Machine-learning estimates, not calculations

h-BN [P63/mmc], interstitial Cl beside a Hf_B substitution / ML-estimated HSE06 / binding energy (positive if they attract) (Hf_B(+1) + Cl_i(+1) → Hf_B–Cl_i(+2)): -0.25 eV
β-Ga2O3, complex of substitutional C on the O sublattice and Mn substituting for Ga / surrogate HSE06 / binding energy of the complex formed via C_O(+4) + Mn_Ga(+2) → C_O–Mn_Ga(+6): -0.71 eV
zinc-blende ZnSe, Zr at a site normally held by Zn next to an interstitial Zn atom / ML-estimated HSE06 / binding energy (positive if they attract) (Zr_Zn(0) + Zn_i(0) → Zr_Zn–Zn_i(0)): 0.83 eV
α-quartz SiO2, P_Si-K_i pair / surrogate HSE06 / complex binding energy for total charge 0: 2.17 eV
silicon, B_Si-S_Si pair / surrogate HSE06 / binding energy of the pair in charge state +1: 0.8 eV
cubic Y2O3, substitutional Al on the Y sublattice next to interstitial Cu / ML-estimated HSE06 / binding energy (positive if they attract) (Fermi level at mid-gap): 0.74 eV
zinc-blende ZnS, 1NN complex of La at a site normally held by Zn with O occupying one S site / ML-predicted HSE06 / Fermi-level-dependent binding energy at the valence band's top: 0.54 eV
germanium, Sn atom occupying a Ge site next to a K interstitial / ML-estimated HSE06 / stabilization energy of the pair in Sn_Ge(0) + K_i(+1) → Sn_Ge–K_i(+1): 0.06 eV
4H-SiC, complex of F substituting for C and Pt replacing a Si atom / estimated HSE06 / binding energy associated with F_C(+1) + Pt_Si(-1) → F_C–Pt_Si(0): 3.01 eV
hafnon, HfSiO4, Sc on the Si sublattice in the first coordination shell of substitutional Al on the Si site / ML-HSE06 / binding energy (positive if they attract) (Al_Si(-1) + Sc_Si(-1) → Al_Si–Sc_Si(-2)): -0.39 eV
m-HfO2, B on Hf's site next to S on O's site / ML-predicted HSE06 / binding energy for B_Hf(+1) + S_O(+6) → B_Hf–S_O(+7): 4.78 eV
HfZrO4 [Pc], Te_O substitutional defect and Sc occupying one Zr site on neighbouring sites, an ordered alloy / ML-predicted HSE06 / binding energy (attraction positive) for Sc_Zr(+1) + Te_O(+6) → Sc_Zr–Te_O(+7): 2.1 eV
α-quartz GeO2 [P3121], substitutional Sc on the Ge site directly beside substitutional In on the Ge site / ML-HSE06 / binding energy (positive if they attract) (In_Ge(0) + Sc_Ge(+1) → In_Ge–Sc_Ge(+1)): 1.22 eV
diamond, Al_C substitutional defect adjacent to the In_C substitutional defect / ML-estimated HSE06 / complex binding energy, Al_C(0) + In_C(+1) → Al_C–In_C(+1): 4.33 eV
alpha-Al2O3, pair made of the Cu interstitial and the vanadium interstitial / ML-DFT-HSE06 / binding energy Eb (Fermi energy at mid-gap, energy cost of separating the pair): 0.14 eV
zinc-blende GaP, one Sr atom in place of a host Ga atom in the first coordination shell of a vacancy left by a missing P atom / ML-HSE06 / defect-pair binding energy for Sr_Ga(-1) + v_P(+3) → Sr_Ga–v_P(+2): 2.42 eV
rutile SnO2, single Mo atom replacing Sn and Ga on the Sn sublattice side by side / ML-estimated HSE06 / stabilization energy of the pair in Ga_Sn(-1) + Mo_Sn(+1) → Ga_Sn–Mo_Sn(0): 0.59 eV
2H-AlN, Hf on Al's site next to K on Al's site / ML-HSE06 / pair binding energy for a Fermi level at the conduction band's bottom: 0.36 eV
2H-MoS2 [P63/mmc], As substituting for S next to Ba occupying one Mo site / estimated HSE06 / binding energy with pair and constituents neutral: 0.74 eV
β-Si3N4, first-neighbour pair formed by one Be atom in place of a host Si atom and substitutional Sn on the Si site / ML-estimated HSE06 / complex binding energy, Be_Si(-2) + Sn_Si(0) → Be_Si–Sn_Si(-2): 0.13 eV
crystalline InGaZnO4, with Ga and Zn ordered in rows, single Li atom replacing Ga adjacent to Hf on the Ga sublattice / surrogate HSE06 / reaction energy gain for Hf_Ga(+1) + Li_Ga(0) → Hf_Ga–Li_Ga(+1): 0.31 eV
wurtzite GaN [P63mc], complex of the Ba-on-Ga substitution and F at a site normally held by N at nearest-neighbour separation / surrogate HSE06 / binding energy (positive if they attract) (Ba_Ga(0) + F_N(+2) → Ba_Ga–F_N(+2)): 1.3 eV
bixbyite Sc2O3, complex of molybdenum on the scandium site and a fluorine interstitial / ML-predicted HSE06 / reaction energy gain for Mo_Sc(0) + F_i(-1) → Mo_Sc–F_i(-1): 0.21 eV
monoclinic ZrO2 [P21/c], C substituting for O paired with a W_Zr substitution / estimated HSE06 / binding energy, neutral complex from neutral partners: 3.4 eV